Machine-learning estimates, not calculations

When interstitial Fe next to interstitial O in monoclinic HfO2 (P21/c) is calculated with ML-HSE06 (remark: shallow levels aren't counted), the (−/2−) level relative to the valence band maximum is 4.17 eV.